Formula & Symmetry & Method & Result \\
\hline
Ba$_{2}$Nb$_{2}$O$_{7}$ & Cmc2$_{1}$ & ML-r²SCAN & high-frequency dielectric constant ε$_{∞}$ (r2SCAN) 4.50 \\
Al$_{4}$B$_{6}$O$_{15}$ & P2$_{1}$ & ML-HSE & electronic part of the relative permittivity (ε$_{el}$) 2.52 \\
K$_{3}$BAs$_{2}$ & C2/c & ML-r2SCAN and r2SCAN+rVV10 & electronic part of the relative permittivity (ε$_{el}$) 4.47 \\
AlLiTi2O6 & R3 & ML-HSE & electronic part of the relative permittivity (ε$_{el}$) 4.40 \\
Tl$_{2}$CuCaO$_{4}$ & P2$_{1}$/c & ML-r²SCAN & high-frequency dielectric constant ε$_{∞}$ (r2SCAN) 6.85 \\
CsK$_{2}$CuGe$_{4}$ & P$\bar{1}$ & ML-HSE & electronic part of the relative permittivity (ε$_{el}$) 7.75 \\
Ga$_{4}$C$_{3}$ & R$\bar{3}$m & ML-r²SCAN & high-frequency dielectric constant ε$_{∞}$ (r2SCAN) 9.2 \\
SOSn2 & P21 & ML-r2SCAN and r2SCAN+rVV10 & electronic part of the relative permittivity (ε$_{el}$) 8.3 \\
Dy$_{6}$MoO$_{12}$ & R$\bar{3}$ & ML-HSE & electronic part of the relative permittivity (ε$_{el}$) 4.21 \\
BaIn$_{2}$O$_{4}$ & P6$_{3}$ & ML-HSE & electronic part of the relative permittivity (ε$_{el}$) 3.40 \\
Ra$_{6}$CeO$_{8}$ & Fm$\bar{3}$m & ML-HSE & electronic part of the relative permittivity (ε$_{el}$) 3.60 \\
KGdPo2 & R-3m & ML-HSE & electronic part of the relative permittivity (ε$_{el}$) 6.91 \\
CsHgInSe$_{3}$ & C2/c & ML-HSE & electronic part of the relative permittivity (ε$_{el}$) 5.56 \\
Sr2Cu(PO4)2 & P-1 & ML-r2SCAN+U and HSE06 & electronic part of the relative permittivity (ε$_{el}$) 2.70 \\
K$_{3}$In(AsO$_{4}$)$_{2}$ & C2/m & ML-HSE & electronic part of the relative permittivity (ε$_{el}$) 2.78 \\
NaNiVO$_{4}$ & P4$_{1}$22 & ML-HSE & electronic part of the relative permittivity (ε$_{el}$) 4.05 \\
ZnAlPS & R3m & ML-HSE06, on the structure from r2SCAN & electronic contribution to the relative permittivity at the HSE06 level 6.15 \\
ordered Cs$_{1.5}$Rb$_{0.5}$Se$_{0.5}$S$_{2.5}$ & P3m1 & ML-r2SCAN and r2SCAN+rVV10 & electronic part of the relative permittivity (ε$_{el}$) 3.50 \\
K$_{2}$LaAl$_{2}$InTe$_{6}$ & Cm & ML-r²SCAN & high-frequency dielectric constant ε$_{∞}$ (r2SCAN) 6.45 \\
ordered Mg$_{0.5}$Zn$_{0.5}$Te & P3m1 & ML-r2SCAN and r2SCAN+rVV10 & electronic part of the relative permittivity (ε$_{el}$) 6.27 \\
SrTiN$_{2}$ & P4/nmm & ML-HSE & electronic part of the relative permittivity (ε$_{el}$) 6.43 \\
Ac$_{3}$RuO$_{6}$ & Cmc2$_{1}$ & ML-HSE06, on the structure from r2SCAN & electronic part of the relative permittivity (ε$_{el}$) 4.25 \\
K$_{4}$ZnO$_{3}$ & Cc & ML-HSE & electronic part of the relative permittivity (ε$_{el}$) 2.76 \\
LiBi$_{3}$S$_{5}$ & P$\bar{1}$ & ML-r²SCAN & high-frequency dielectric constant ε$_{∞}$ (r2SCAN) 10.7 \\